# Learned estimates of DFT results for known or invented materials (not first-principles results)

Q: What does ML-r2SCAN+rVV10 give for La₅SnTe₅ (#12)?
A: The ε″ (interband, 3 eV) is 7.23.

Q: What does ML-r2SCAN+rVV10 shifted to the HSE06 gap give for As₃In₃TeZn (#8)?
A: The predicted E_onset − Eg is 0.084 eV.

Q: What does ML-r2SCAN+rVV10 give for Ir (111) deposited on NbSi₂ (0001) (remark: this method failed a lab check)?
A: The contact angle (CA) is 34 deg.

Q: What does ML-DFT-r2SCAN give for NTaTe (#129)?
A: The ε′(633 nm) is 8.5.

Task: estimate the ML-DFT-r2SCAN result for MnSb₂Y (#129).
Answer: root-mean-square Fermi velocity 6.02 ×10⁵ m/s

Task: estimate the ML-r2SCAN+rVV10 result for Sn2OS (Pmn21).
Answer: Debye temperature ΘD based on the mean phonon frequency ⟨ω⟩ 379 K

Q: What does ML-DFT-r2SCAN give for Pt3ZnSi5 (C2/c)?
A: The CIELAB lightness is 70.1.

Task: estimate the ML-DFT-r2SCAN result for Al₂Au₉Cd (#123).
Answer: elastic anisotropy index Aᵁ 2.20

Q: What does ML-DFT-r2SCAN give for In₂PdSe (#139)?
A: The ε″ (interband, 3 eV) is 13.0.

Q: What does ML-r2SCAN+rVV10 give for CeMnNaS₃ (#63)?
A: The electron density-of-states effective mass is 4.4 mₑ.

Q: What does ML-DFT-r2SCAN give for Co₃O₂₄P₆W (#1)?
A: The magnetic transition temperature from mean-field theory (MFT) is 202 K.

Q: What does ML-DFT-r2SCAN give for MoN₃Y (#63)?
A: The vibrational free energy at 600 K is -33 meV atom⁻¹.

Q: What does ML-r2SCAN+rVV10 give for Cu7Se2S2 (Cmmm)?
A: The energetic preference for ferromagnetism over the lowest-lying alternative ordering is -1 meV per magnetic atom.

Task: estimate the ML-r2SCAN+rVV10 result for Mg₃N₄Sn₃Sr₁₂Zn (#71).
Answer: B/G ratio 1.38

Task: estimate the ML-DFT-r2SCAN result for NbO₄Y (#30).
Answer: Poisson ratio 0.318

Task: estimate the ML-DFT-r2SCAN result for B₂GeIr₅Zr₂ (#127).
Answer: volume-specific absorption cross-section σ_abs/V of a small sphere in H₂O (700–1350 nm) 4.50 μm²/μm³